orthorhombic Nb<sub>3</sub>GaN<sub>6</sub> (Cmc2<sub>1</sub>, No. 36); ML-r²SCAN shifted to the HSE06 gap; estimated energy difference ΔE (absorption onset minus band gap) 0.32 eV
orthorhombic Ag<sub>4</sub>Sr<sub>3</sub>Ge<sub>4</sub> (Immm, No. 71); ML-r²SCAN; interband contribution to ε<sub>2</sub> at 1.25 eV 14
B-terminated Mo<sub>2</sub>B(001) covered by V(110); ML-r²SCAN+rVV10; equilibrium interface separation d<sub>eq</sub> 1.4 Å
Fe9Al2Si8O24(OH)8 (P-1); ML-r²SCAN+U; hole DOS effective mass 17 m0
monoclinic Pt<sub>2</sub>Ba<sub>2</sub>Si (C2/c, No. 15), neutral Ba vacancy, barium chemical potential at its upper limit; ML-r²SCAN; Δμ<sub>tot</sub> 0.0 Bohr magnetons
tetragonal MgMn<sub>2</sub>SbPd<sub>19</sub> (P4/mmm, No. 123); ML-r²SCAN; bulk modulus 166 GPa
ZrS<sub>3</sub>(001) (P2<sub>1</sub>/m) deposited on HfO<sub>2</sub>(11-1) (P2<sub>1</sub>/c); ML-r²SCAN+rVV10; shortest distance across the interface 2.9 Å
hexagonal NiGe<sub>2</sub>Sn<sub>3</sub> (P6/mmm, No. 191); ML-r²SCAN; crystallographic density D<sub>x</sub> 6.8 g/cc